Surrogate-model predictions

compound	theory	ideal work of separation (W<sub>sep</sub>) [J/m^2]
tetragonal Hf<sub>2</sub>Ge (211) on a tetragonal Cr<sub>5</sub>B<sub>3</sub> (101) substrate	ML-estimated r2SCAN+rVV10	4.75